Properties predicted by machine learning for real and hypothetical materials

With ML-DFT (r2SCAN), we obtain for B2O5Ti (C2/c) (calculated at 300 K) an isotopically pure lattice thermal conductivity of 7 W/(m K).
With ML-DFT (r2SCAN), we obtain for Ta2Na2ZnHg3Cs4Te12 (C2/c) a mean lattice thermal conductivity with one isotope of each element at 300 K by the Boltzmann equation in r2SCAN of 0.24 W/(m K).
With ML-r2SCAN with HSE06 band edges, we obtain for a film of TaB on c-BN (110) (remark: this method failed a lab check) an electron barrier of 3.1 eV.
Calculations on amorphous Mg0.52Y0.29Si0.19O1.335 with an ML model of a learned potential yield a density of 3.7 g/cm³.